1. ScTa$_{2}$O$_{6}$ (P4$_{2}$/mnm): ML-PBEsol+U (remark: without LO-TO splitting) top optical phonon 813 cm-1
2. AgNiGaF$_{6}$ (P$\bar{3}$1c): ML-r2SCAN+U (remark: without LO-TO splitting) top optical phonon 533 cm-1
3. Ge3ZnF8 (P1): ML-r2SCAN meta-GGA (remark: without LO-TO splitting) top optical phonon 579 cm-1
4. AuMnTeSe$_{6}$ (P4$_{2}$nm): ML-r2SCAN+U (remark: without LO-TO splitting) top optical phonon 243 cm-1
5. Mn2Ga6Te5S8 (P21): ML-r2SCAN meta-GGA (remark: without LO-TO splitting) top optical phonon 365 cm-1
6. Au2CuPTe4 (Amm2): ML-r2SCAN+rVV10 (remark: without LO-TO splitting) top optical phonon 291 cm-1
7. C19H12INO (C2/c): ML-r2SCAN+rVV10 (remark: without LO-TO splitting) top optical phonon 3203 cm-1
8. CrZr2Se6 (C2/m): ML-r2SCAN+rVV10 (remark: without LO-TO splitting) top optical phonon 262 cm-1
9. NaFeNbS3 (P21/m): ML-r2SCAN meta-GGA (remark: without LO-TO splitting) top optical phonon 379 cm-1
10. Mg$_{5}$MnO$_{6}$ (P4/mmm): ML-r2SCAN meta-GGA (remark: without LO-TO splitting) top optical phonon 604 cm-1
11. Sc2AgSbO6 (I4/m): ML-r2SCAN meta-GGA (remark: without LO-TO splitting) top optical phonon 712 cm-1
12. LaCuMg (P$\bar{6}$2m): ML-r2SCAN meta-GGA (remark: without LO-TO splitting) top optical phonon 229 cm-1